Estimated by a model fitted to DFT

Crystal, Functional, Remark, Result
Ni3C(01-12) (R-3c)/PdHg(101) (P4/mmm) interface, ML-predicted r2SCAN+rVV10, -, work of separation per unit area 3.01 J/m²
AlInAs2(112) (P-4m2) [zincblende (110)]/InP(110) (F-43m) interface, ML-predicted r2SCAN+rVV10, -, work of separation per unit area 1.69 J/m²
P-6m2 GaSe(0001) on I41/amd CaCrO4(100), ML-predicted r2SCAN+rVV10, -, work of separation per unit area 0.3 J/m²
WC(11-20) (P-6m2)/LaPd3(111) (Pm-3m) interface, ML-predicted r2SCAN+rVV10, -, work of separation per unit area 3.57 J/m²
Na2Te(111) (Fm-3m)/SnSe2(0001) (P-3m1) interface, ML-predicted r2SCAN+rVV10, -, work of separation per unit area 0.26 J/m²
Pt(001)/MgO(001) interface, ML-predicted r2SCAN+rVV10, this method failed a lab check: a work of adhesion's change between two substrates, interface separation energy 1.12 J/m²
Cs2S3(110) (Cmc21)/InSe(0001) (P63/mmc) interface, ML-predicted r2SCAN+rVV10, -, work of separation per unit area 0.21 J/m²
PtSn2(111) (Fm-3m)/SrMg2Sb2(0001) (P-3m1) interface, ML-predicted r2SCAN+rVV10, this method failed a lab check: work of separation, work of separation per unit area 1.28 J/m²